Surrogate-model predictions

Calculations on the Cr_i-N_i pair in monoclinic HfO2 with ML-estimated HSE06 yield a charge-conserving binding energy for Cr_i(+4) + N_i(+2) → Cr_i–N_i(+6) of -1.48 eV.